At the ML model of a dielectric-dependent hybrid + spin-orbit coupling level, the β-Al0.75In0.25GaO3–β-AlGaO3 heterointerface, strained to β-Al0.25Ga1.75O3 (001) (remark: this method failed a lab check) shows an electron barrier from the first layer into the second of 0.5 eV.
At the ML model of a dielectric-dependent hybrid + spin-orbit coupling level, β-In0.25Ga1.75O3/β-Al0.75Ga1.25O3 on β-Al0.5Ga1.5O3(−201) (remark: this method failed a lab check) shows an electron barrier from the first layer into the second of 0.7 eV.
At the ML model of a dielectric-dependent hybrid + spin-orbit coupling level, the CaHf0.25Ti0.75O3–KNbO3 heterointerface, strained to BaHf0.75Ti0.25O3 (001) (remark: this method failed a lab check) shows an electron barrier from the first layer into the second of -0.8 eV.
At the ML model of a dielectric-dependent hybrid + spin-orbit coupling level, the BaHf0.75Ge0.25O3–CaZr0.75Sn0.25O3 heterointerface, strained to Sr0.5Pb0.5Zr0.5Hf0.5O3 (001) (remark: this method failed a lab check) shows an electron barrier from the first layer into the second of 0.2 eV.
At the ML model of a dielectric-dependent hybrid + spin-orbit coupling level, the β-In0.25Ga1.75O3–β-Al1.5In0.5O3 heterointerface, strained to β-AlGaO3 (010) (remark: this method failed a lab check) shows an electron barrier from the first layer into the second of 1.1 eV.
According to an ML model of a dielectric-dependent hybrid + spin-orbit coupling, the PbSnO3–LaAl0.25In0.75O3 heterointerface, strained to SrTiO3 (001) (remark: this method failed a lab check) has an electron barrier from the first layer into the second of 1.9 eV.
At the ML model of a dielectric-dependent hybrid + spin-orbit coupling level, the KTaO3–SrSnO3 heterointerface, strained to SrTiO3 (001) (remark: this method failed a lab check) shows an electron barrier from the first layer into the second of 0.5 eV.
At the ML model of a dielectric-dependent hybrid + spin-orbit coupling level, the β-Al0.25In0.25Ga1.5O3–β-Al1.5In0.5O3 heterointerface, strained to β-Ga2O3 (−201) (remark: this method failed a lab check) shows an electron barrier from the first layer into the second of 0.9 eV.
At the ML model of a dielectric-dependent hybrid + spin-orbit coupling level, the β-Al0.5In0.5GaO3–β-AlIn0.25Ga0.75O3 heterointerface, strained to β-Al1.5In0.5O3 (−201) (remark: this method failed a lab check) shows an electron barrier from the first layer into the second of 0.5 eV.
According to an ML model of a dielectric-dependent hybrid + spin-orbit coupling, β-Al1.25Ga0.75O3/β-In0.5Ga1.5O3 on β-AlIn0.5Ga0.5O3(001) (remark: this method failed a lab check) has an electron barrier from the first layer into the second of -1.3 eV.
According to an ML model of a dielectric-dependent hybrid + spin-orbit coupling, the KTa0.5Sb0.5O3–SrHfO3 heterointerface, strained to K0.5Na0.5Nb0.5Sb0.5O3 (001) (remark: this method failed a lab check) has an electron barrier from the first layer into the second of 1.3 eV.
At the ML model of a dielectric-dependent hybrid + spin-orbit coupling level, the Y0.5Bi0.5Ga0.25Lu0.75O3–AgTa0.25Nb0.75O3 heterointerface, strained to K0.5Na0.5NbO3 (001) (remark: this method failed a lab check) shows an electron barrier from the first layer into the second of -2.1 eV.